Please note that all values here are machine-learned estimates of the indicated method's results, not actual calculations or measurements. Some random noise has been added.

In estimated HSE06, the binding energy for neutral defects (positive if bound) associated with Ca on Si's site next to interstitial Pt in diamond cubic Si (Fd-3m) is 3.4 eV.
The value we adopt for the estimated HSE06 cumulative binding energy of the dopant-decorated vacancy PGe3V in diamond cubic Si (Fd-3m) (remark: all defects neutral) is about 3.0 eV.
The estimated HSE06 result for the interstitial binding energy (relative to the existing neutral cluster and a distant neutral interstitial, positive if bound) of Ge containing one hafnium atom in an interstitial position attached to a vacant site bordered by three Sn in substitutional positions is 2.25 eV.
Estimated HSE06 predicts the attachment energy (one extra neutral interstitial joining a neutral cluster, positive if bound) for the platinum interstitial attached to a monovacancy with four In substituted in its first shell in diamond-cubic germanium (Fd-3m) to be 1.5 eV.
We report the estimated HSE06 binding energy Eb (neutral defects, energy released on pairing) for the O–S complex (O_Ge–S_Si) in zinc-blende SiGe (alloy with ordered site occupancy) as about 2.4 eV.
According to estimated HSE06, the E_bind (> 0 is attractive) for neutral defects for the In_Ge-La_Si associate in zinc-blende Si0.5Ge0.5 (ordered arrangement of the alloy atoms) equals 0.9 eV.
Applied to the tantalum interstitial added to a cluster of two N substituted next to a vacancy in Ge (remark: all defects neutral), estimated HSE06 gives the interstitial-to-cluster binding energy as 5.1 eV.
Our estimated HSE06 estimate of the pair binding energy for neutral pair from neutral constituents (isolated defects minus complex) for the Nb–Cr complex (Nb_Si–Cr_i) in zinc-blende SiGe (compositionally ordered alloy) is 1.5 eV.
Density functional theory with estimated HSE06 puts the interstitial-to-cluster binding energy for one silver atom in an interstitial position attached to a single In3V defect in α-germanium (remark: all defects neutral) at about 2.0 eV.
When the Hf(Ge)–Naᵢ center in zinc-blende SiGe (an ordered alloy) is treated with estimated HSE06, the binding energy (> 0 is attractive) for neutral pair from neutral constituents is about 0.8 eV.
If estimated HSE06 is used for germanium (Ge) containing one carbon atom in an interstitial position attached to a cluster of one Sn substituted next to a vacancy (remark: all defects neutral), the resulting binding energy of the added interstitial is 4.4 eV.
